# Predictions of a model fitted to DFT for real and hypothetical materials

We ran ML-RPBE on a (110) slab of bcc Ba and found that its DFT-RPBE CO adsorption energy is -1.03 eV.
When the (10-17) surface of RuIrPd2 in R3m is calculated with ML-RPBE, the Ead of N using RPBE is -0.22 eV.
We ran ML-RPBE on a (10-10) slab of hexagonal Zr5Sn4 in P63/mcm, #193 and found that its Ead of C using RPBE is 1.24 eV.
We ran an ML model of the study of adsorption in HSE06+D4 (starting from r2SCAN's structures) on the (010) surface of Mg3GaSn2 in Cmmm and found that its ΔE_ads(CO) at the HSE06-D4 level is -0.44 eV.
We ran ML-r2SCAN on a (130) slab of orthorhombic Mo3CoB3 in Cmcm, #63 and found that its r2SCAN-calculated sulfur adsorption energy ΔE_S is -2.68 eV.
When the (111) surface of Ba2CaNbO6 in Fm-3m is calculated with ML-RPBE, the Ead of H using RPBE is -1.77 eV.
When a (31-2) slab of monoclinic Ta44VB90 in C2/m, #12 is calculated with ML-RPBE, the Ead of S using RPBE is -1.86 eV.
When a (010) slab of orthorhombic Cu6I13Ag in C2221, #20 is calculated with ML-RPBE, the Ead of H using RPBE is 0.12 eV.
When a (211) slab of cubic Bi3Fe5O12 in Ia-3d, #230 is calculated with ML-RPBE, the Ead of H using RPBE is -0.93 eV.
We ran an ML model of the study of adsorption in HSE06 (starting from r2SCAN's structures) on a (100) slab of orthorhombic SrTb2S4 in Pnma, #62 and found that its adsorption energy E_ads of CH3 calculated with the HSE06 hybrid functional is 1.59 eV.
When a (100) slab of orthorhombic Sc7SnS5 in Cmcm, #63 is calculated with an ML model of the study of adsorption in HSE06 (starting from r2SCAN+D4's structures), the H adsorption energy (HSE06) is -1.21 eV.
When a (001) slab of orthorhombic Ba2AuZn5 in Cmcm, #63 is calculated with ML-r2SCAN, the r2SCAN-calculated adsorption energy E_ads for H2O is -0.67 eV.